# Properties predicted by machine learning for real and hypothetical materials

crystal  space group  theory  predicted VBM–CBM gap [eV]
In₆IrO₂₁RbSr₂Ti₃  No. 2  ML-HSE06  1.6
ZrCl₂ (zirconium dichloride)  No. 166  ML-HSE06  1.2